Neural-network predictions for materials that may not exist (not first-principles results):

| formula | symmetry | system | theory | formation energy [eV] |
|---|---|---|---|---|
| CrLi8O6 | P6_3cm | neutral missing lithium atom (v_Li), Li-rich | ML-r2SCAN | 2.88 |